crystal	method	remark	estimated Tauc gap [eV]
a-Ge16S16Te68	ML-r2SCAN with HSE06's shift	a learned potential made the glass; this method failed a lab check	0.68
a-Al0.62Si0.28Y0.1OxNy (N/(N+O) = 0.41)	ML-r2SCAN with HSE06's shift	a learned potential made the glass; this method failed a lab check	4.76
amorphous Si86Zr9La5 oxide	ML-r2SCAN with HSE06's shift	a learned potential made the glass; this method failed a lab check	6.18
amorphous Si71Ca29 oxynitride with 55% N	ML-r2SCAN with HSE06's shift	a learned potential made the glass; this method failed a lab check	4.96
a-Ge19S30Te51	ML-r2SCAN with HSE06's shift	a learned potential made the glass; this method failed a lab check	0.86
a-Ba0.56Y0.44O1.22	ML-r2SCAN with HSE06's shift	a learned potential made the glass; this method failed a lab check	4.17
a-Y0.66La0.34O1.5	ML-r2SCAN with HSE06's shift	a learned potential made the glass; this method failed a lab check	5.11
a-Ag10As16Sb23Se51	ML-r2SCAN with HSE06's shift	a learned potential made the glass; this method failed a lab check	1.14
amorphous Si57La36Sr7 oxide	ML-r2SCAN with HSE06's shift	a learned potential made the glass; this method failed a lab check	6.41
a-Si0.63La0.24B0.08Al0.05OxNy (N/(N+O) = 0.21)	ML-r2SCAN with HSE06's shift	a learned potential made the glass; this method failed a lab check	5.29
a-Hf0.55La0.26Al0.19O1.775	ML-r2SCAN with HSE06's shift	a learned potential made the glass; this method failed a lab check	5.60
a-Ta0.57Si0.43O2.285	ML-r2SCAN with HSE06's shift	a learned potential made the glass; this method failed a lab check	5.01